Rough figures, taken from calculations and perturbed at random

[approximate HSE06] fluorite CaF2, Zn in interstitial configuration in the +2 charge state: migration energy (in all three dimensions) = 2.08 eV
[approximate HSE06] Al2O3, interstitially diffusing Pd carrying total charge 0, θ-phase: rate-limiting migration barrier (along [0 1 0]) = 0.66 eV
[approximate r2SCAN] wurtzite GaN, Fe_i carrying total charge +2, unpaired electrons: 4: migration barrier (within the (0 0 1) plane) = 0.88 eV
[approximate r2SCAN] SnO2 in P42/mnm, Ge on interstitial sites carrying total charge +4, rutile: hopping barrier for long-range diffusion (along [0 0 1]) = 0.38 eV
[approximate r2SCAN] GeO2, Sb atom at an interstitial site in the +5 charge state, rutile: migration barrier (along [0 1 0]) = 2.31 eV
[approximate r2SCAN] InP in F-43m, antimony migration by the interstitial mechanism, zinc-blende, charge +1: migration enthalpy (in all three dimensions) = 0.42 eV
[approximate HSE06] Cu2O in Pn-3m, Fe(i) carrying total charge +1, cuprite, unpaired electrons: 3 (remark: The search reached its limit of time before it had tried every likely hop, so a lower path is likelier than usual; The lowest form's or the saddle's largest moves, in the smaller cell and then in HSE06, add up to over 0.8 Å, so HSE06's value is less sure): migration barrier (in all three dimensions) = 0.64 eV
[approximate r2SCAN] SiO2 in P3221, Hf atom at an interstitial site carrying total charge +4, α-quartz (remark: r2SCAN's barrier changed by +0.37 eV from the smaller supercell to the larger, so it may not be converged in the cell's size): migration energy (along [0 0 1]) = 1 eV
[approximate r2SCAN] La2O3, interstitial Pt atom in charge state +2, hexagonal: kinetic barrier to long-range diffusion (within the (0 0 1) plane) = 1.93 eV
[approximate HSE06] AlN, interstitial Sn atom in the 0 charge state, wurtzite (remark: r2SCAN's barrier changed by +0.33 eV from the smaller supercell to the larger, so it may not be converged in the cell's size): energy barrier for diffusion (excluding formation) (within the (0 0 1) plane) = 1.51 eV